Estimated by a model fitted to DFT

According to ML-predicted r²SCAN+rVV10, cubic LiTl(100) grown on tetragonal Hf3Ge(100) has a work of separation of 2.16 J/m². At the ML-predicted r²SCAN+rVV10 level, tetragonal Cu2ZnSnS4(100) grown on orthorhombic GeS(001) shows a work of separation of 0.58 J/m². At the ML-predicted r²SCAN+rVV10 level, cubic ZnTe(100) grown on cubic BaO(100) shows a work of separation of 0.71 J/m². According to ML-predicted r²SCAN+rVV10, Au(001) on HfGeO4(112) (scheelite structure) (remark: this method failed a lab check: a work of adhesion's change between two substrates) has a work of separation of 1.04 J/m². According to ML-predicted r²SCAN+rVV10, Fm-3m SrO(100) on Cmcm InBr(010) has a work of separation of 0.41 J/m². At the ML-predicted r²SCAN+rVV10 level, Cmcm HfTe5(010) on P63/mmc AlTi4N3(0001) shows a work of separation of 2.14 J/m². According to ML-predicted r²SCAN+rVV10, cubic Nb3Sn(100) grown on tetragonal AgYTe2(001) (remark: this method failed a lab check: work of separation) has a work of separation of 1.76 J/m². According to ML-predicted r²SCAN+rVV10, cubic PrMg(100) grown on hexagonal PbI2(0001) [4H polytype] (remark: this method failed a lab check: work of separation) has a work of separation of 1.13 J/m².